Estimated by a model fitted to DFT

Q: What does ML-r2SCAN+rVV10 give for Y2BiO2(103) (I4/mmm) grown on PdHg(110) (P4/mmm)?
A: The work of separation per unit area is 1.15 J m⁻².

Q: What does ML-r2SCAN+rVV10 give for CuAu(101) (P4/mmm) grown on MoP(10-10) (P-6m2)?
A: The work of separation per unit area is 2.35 J m⁻².

Task: estimate the ML-r2SCAN+rVV10 result for Hf(0001) (P63/mmc) grown on InSe(0001) (P63/mmc) (remark: this method failed a lab check: work of separation).
Answer: work of separation per unit area 1.84 J m⁻²

Task: estimate the ML-r2SCAN+rVV10 result for CuSe2(101) (Pnnm) grown on TiAlN2(001) (P4/mmm) [rock salt (100)].
Answer: work of separation per unit area 1.97 J m⁻²

Task: estimate the ML-r2SCAN+rVV10 result for TiW(100) (Fd-3m) [bcc (100)] grown on LaZn5(0001) (P6/mmm).
Answer: work of separation per unit area 3.36 J m⁻²

Q: What does ML-r2SCAN+rVV10 give for Sr(111) on top of Pd2Si(11−21) (remark: this method has passed no lab check, and failed one on pairs that react)?
A: The interface separation energy is 2.12 J m⁻².

Task: estimate the ML-r2SCAN+rVV10 result for Fm-3m La(111) on Pm-3m MgPd(100).
Answer: work of separation per unit area 3.2 J m⁻²

Task: estimate the ML-r2SCAN+rVV10 result for NbIr3(100) (Pm-3m) grown on ScN(100) (Fm-3m) (remark: this method failed a lab check: work of separation).
Answer: work of separation per unit area 2.74 J m⁻²

Q: What does ML-r2SCAN+rVV10 give for Ni2Si(001) (Pnma) grown on AcH2(111) (Fm-3m)?
A: The work of separation per unit area is 2.45 J m⁻².

Q: What does ML-r2SCAN+rVV10 give for Cu3Au(110) (Pm-3m) grown on HfRu(110) (Pm-3m)?
A: The work of separation per unit area is 3.75 J m⁻².

Q: What does ML-r2SCAN+rVV10 give for BiVO4(010) (C2/c) grown on La2SiO5(100) (P21/c)?
A: The work of separation per unit area is 1.11 J m⁻².

Q: What does ML-r2SCAN+rVV10 give for Pt2Ge3(100) (Pnma) grown on Na2S(111) (Fm-3m) (remark: this method failed a lab check: work of separation)?
A: The work of separation per unit area is 0.66 J m⁻².

Q: What does ML-r2SCAN+rVV10 give for HfTe2(0001) (P-3m1) grown on K2PdCl6(111) (Fm-3m) (remark: this method failed a lab check: work of separation)?
A: The work of separation per unit area is 0.26 J m⁻².

Q: What does ML-r2SCAN+rVV10 give for Zr5Te6(11-20) (P-3m1) grown on Pd(111) (Fm-3m)?
A: The work of separation per unit area is 3.17 J m⁻².

Task: estimate the ML-r2SCAN+rVV10 result for Ta2B(001) (I4/mcm) grown on Mg(0001) (P63/mmc).
Answer: work of separation per unit area 2.51 J m⁻²

Q: What does ML-r2SCAN+rVV10 give for Ce(111) on top of Nb2C(01−12) (remark: this method has passed no lab check, and failed one on pairs that react)?
A: The interface separation energy is 2.92 J m⁻².

Q: What does ML-r2SCAN+rVV10 give for WC(11-20) (P-6m2) grown on Nb3Au(100) (Pm-3n)?
A: The work of separation per unit area is 5.44 J m⁻².

Q: What does ML-r2SCAN+rVV10 give for Au(110) (Fm-3m) grown on Y5Si3(0001) (P63/mcm)?
A: The work of separation per unit area is 3.76 J m⁻².

Task: estimate the ML-r2SCAN+rVV10 result for IrGe4(10-10) (P3121) grown on HoTl(100) (Pm-3m).
Answer: work of separation per unit area 3.12 J m⁻²

Task: estimate the ML-r2SCAN+rVV10 result for NiSb(10-11) (P63/mmc) grown on KPrO2(0001) (R-3m) (remark: this method failed a lab check: work of separation).
Answer: work of separation per unit area 0.56 J m⁻²

Q: What does ML-r2SCAN+rVV10 give for LiPb(01-12) (R-3m) grown on RbHoO2(10-14) (R-3m) (remark: this method failed a lab check: work of separation)?
A: The work of separation per unit area is 0.72 J m⁻².

Task: estimate the ML-r2SCAN+rVV10 result for AuSn(0001) (P63/mmc) grown on Ti2N(110) (P42/mnm).
Answer: work of separation per unit area 3.67 J m⁻²

Task: estimate the ML-r2SCAN+rVV10 result for TiAlN2(001) (P4/mmm) [rock salt (100)] grown on PdAs2(100) (Pa-3).
Answer: work of separation per unit area 2.1 J m⁻²

Task: estimate the ML-r2SCAN+rVV10 result for Cu3Au(100) (Pm-3m) grown on Os(10-11) (P63/mmc).
Answer: work of separation per unit area 4.95 J m⁻²

Task: estimate the ML-r2SCAN+rVV10 result for HfRu(110) (Pm-3m) grown on SrCaGe(001) (Pnma) (remark: this method failed a lab check: work of separation).
Answer: work of separation per unit area 1.81 J m⁻²

Task: estimate the ML-r2SCAN+rVV10 result for YScO3(110) (Pnma) grown on Si(110) (Fd-3m).
Answer: work of separation per unit area 1.72 J m⁻²

Task: estimate the ML-r2SCAN+rVV10 result for LiPd(10-10) (P-6m2) grown on ZnGeAs2(101) (I-42d) (remark: this method failed a lab check: work of separation).
Answer: work of separation per unit area 1.76 J m⁻²

Task: estimate the ML-r2SCAN+rVV10 result for Cr(110) on top of MgTiO3(0001) (remark: this method failed a lab check: a work of adhesion's change between two substrates).
Answer: interface separation energy 1.01 J m⁻²

Task: estimate the ML-r2SCAN+rVV10 result for Na(100) (Im-3m) grown on Pt2Si3(10-10) (P63/mmc).
Answer: work of separation per unit area 1.44 J m⁻²

Task: estimate the ML-r2SCAN+rVV10 result for In(001) (I4/mmm) grown on Ca2Si(001) (Pnma) (remark: this method failed a lab check: work of separation).
Answer: work of separation per unit area 1.29 J m⁻²

Q: What does ML-r2SCAN+rVV10 give for Pm-3m Ba3SnO(110) on R-3m Sr3V2O8(01-12) (remark: this method failed a lab check: work of separation)?
A: The work of separation per unit area is 1.22 J m⁻².

Task: estimate the ML-r2SCAN+rVV10 result for LaNi2(100) (Fd-3m) grown on Sc3InN(100) (Pm-3m).
Answer: work of separation per unit area 2.49 J m⁻²